Learned estimates of DFT results for real and hypothetical materials (not simulated directly):

We ran ML-r²SCAN+U on CaMo3(BO3)4 in P1 and found that its mean electron mass is 10.7 m_e. When an amorphous SiO₂/HfO₂ gate stack with 50% Ba–50% Th oxide dipole layer is calculated with ML-r2SCAN (remark: a learned potential made the glass; this method failed a lab check; the HfO2 is largely crystalline), the threshold shift is -0.938 V.